Machine-learning estimates, not calculations

Calculations on a complex of Ti at a Hf site and a Ni_i interstitial in ferroelectric orthorhombic HfO2 with ML-HSE06 (remark: shallow levels aren't counted) yield a 0/-1 charge-state transition energy above the VBM of 3.77 eV. Calculations on Se on O's site next to Y on Al's site in corundum (Al2O3) with estimated HSE06 yield a Fermi-level-dependent binding energy at mid-gap of 0.16 eV. With ML-predicted HSE06, we obtain for a Cr_i interstitial beside P in place of one C atom in 4H-SiC a binding energy associated with P_C(+1) + Cr_i(+1) → P_C–Cr_i(+2) of -0.42 eV. With ML-HSE06, we obtain for the nearest-neighbour pair of one Mn atom in place of a host Hf atom and P on the O sublattice in Hf0.5Zr0.5O2 in hafnia's polar orthorhombic form, with Hf and Zr in alternate (001) planes (remark: shallow levels aren't counted) an energy of the +3/+2 transition below the conduction band bottom of 3.32 eV.